A fitted model's guesses for possibly hypothetical materials (not simulated directly)

Calculations on a (0 1 1)-oriented surface of MnV2(PO4)2 (space group P2_1/c, monoclinic) (from the bulk band edges) with ML-r²SCAN+U yield an ionization energy of 5.1 eV.

With an ML model of a dielectric-dependent hybrid+SOC, we obtain for β-Al1.25In0.25Ga0.5O3/β-Al0.5In0.25Ga1.25O3 on β-Al0.75Ga1.25O3(010) (remark: this method failed a lab check) an electron barrier from the first layer into the second of -0.5 eV.

With ML-r²SCAN with HSE06's shift, we obtain for amorphous Si0.43La0.36Al0.21O0.986N0.486 (remark: a learned potential made the glass; this method failed a lab check) an estimated Tauc gap of 4.4 eV.

With ML-r2SCAN, we obtain for PdCu6Zn (space group P-6m2) a plasma frequency of 6.7 eV.